According to ML-r2SCAN+rVV10 with HSE06 band edges, Cd(0001) on GeO2(0001) (quartz structure) has an electron barrier of 0.18 eV. According to ML-r2SCAN+rVV10 with HSE06 band edges, Al(111) on top of rutile-structured SiO2(110) has an electron barrier of 3.02 eV. At the ML-r2SCAN+rVV10 with HSE06 band edges level, Pt(001) on top of LaOBr(001) shows an electron barrier of 2.08 eV. At the ML-r2SCAN+rVV10 with HSE06 band edges level, Co(0001) on top of HfSiO4(100) shows an electron barrier of 2.77 eV.